Task: estimate the ML-HSE06 result for a Ga-on-Sr antisite in Sr₂Ga₂O₅ (strontium gallium oxide) (Ima2, orthorhombic) (remark: further charges may be stable).
Answer: (+/0) thermodynamic transition level above the valence band edge 2.98 eV